formula	space group	method	result
La5NdIn4	P4/mmm, no. 123	ML-r2SCAN meta-GGA	ωp 2.7 eV
NiSn3V	C2/m, no. 12	ML-r2SCAN meta-GGA	ωp 2.5 eV
Sr3MgSn6	Imma, no. 74	ML-r2SCAN meta-GGA	ωp 3.2 eV
Zn2HfNbN4	P2/m, no. 10	ML-r2SCAN meta-GGA	ωp 3.8 eV
MnRhAl	Ima2, no. 46	ML-r2SCAN, from the Fermi surface	average plasma frequency ωp 2.8 eV
Ta10Ge3As3	C2/m	ML-r2SCAN meta-GGA	ωp 3.0 eV
La2CoNi3Sb4	P-4m2, no. 115	ML-r2SCAN meta-GGA	ωp 3.0 eV
BaNd3Zn3Ir16	P4/mmm, no. 123	ML-r2SCAN meta-GGA	ωp 3.0 eV
ScTa2TiV2Si4	R-3m, no. 166	ML-r2SCAN meta-GGA	ωp 2.5 eV
Mg3NiZn2	P4/mmm	ML-r2SCAN meta-GGA	ωp 7.0 eV
HoAuPb	F-43m, no. 216	ML-r2SCAN meta-GGA	ωp 0.8 eV
CrCdFe2	P4/mmm, no. 123	ML-r2SCAN meta-GGA	ωp 4.1 eV